All values below are estimates from a machine-learned model of what the named method would give, not calculations or measurements. Some random noise has been added.

Based on estimated r2SCAN, the segregation energy (final minus initial energy as the dopant leaves the semiconductor interior for the best interface site) for an interface between V3Pd (relaxed from COD 1523039) and Si(111) containing interstitial Cr (remark: an idealized interface) is estimated at -2.7 eV.
In this work, the interface segregation energy (referenced to the dopant inside the semiconductor, negative if the best interface site attracts it) for one Mn atom in an interstitial position at an interface site in the AuSn/Si(110) stack (remark: an idealized interface) at the estimated r2SCAN level is -1.5 eV.
Q: What is the estimated r2SCAN segregation energy (best interface site versus semiconductor bulk, negative values favour pile-up) for Te at a site normally held by Si at the boundary between Si(001) and a film of amorphous La0.8Si0.2O1.6 (remark: an idealized interface; a learned potential made the glass)? A: -1.3 eV.
With the estimated r2SCAN functional, the interfacial dopant segregation energy for an extra Co atom between lattice sites at the buried interface of ZrGe-covered Ge(111) (remark: an idealized interface) works out to about -1.6 eV.
The estimated r2SCAN prediction for the bulk-to-interface segregation energy of the Pd/Si(001) heterointerface hosting one B atom in place of a host Si atom (remark: an idealized interface) is -1.1 eV.
With exchange and correlation described by estimated r2SCAN, the segregation energy (energy change on moving the dopant from inside the semiconductor to its most stable interface site) for the Pt/Ge(111) interface with a single P atom replacing Ge (remark: an idealized interface) is -1.3 eV.
In this work, the dopant segregation energy (positive if the dopant prefers the semiconductor interior to every interface site) for Be on a host lattice site in the interfacial region of amorphous Ca0.8Ge0.2O1.2/SiGe(001) (remark: an idealized interface; a learned potential made the glass) at the estimated r2SCAN level is about -0.91 eV.
If you need the energy of segregation (dopant at the optimal interface site minus dopant in the semiconductor) for an interstitial Zr atom sitting between the amorphous HfSiO4 film and the Si(001) surface (remark: an idealized interface; a learned potential made the glass), estimated r2SCAN gives about 0.10 eV.
Question: For a substitutional Sn atom at the interface that SiGe(110) forms with VPt (remark: an idealized interface), what is the best-site segregation energy in estimated r2SCAN? Answer: -0.3 eV.
